Estimated by a model fitted to DFT

Compound	Method	Work of separation [J/m²]
C2/m NbAs2(001) on Cmcm TaB(111)	estimated r²SCAN+rVV10	3.9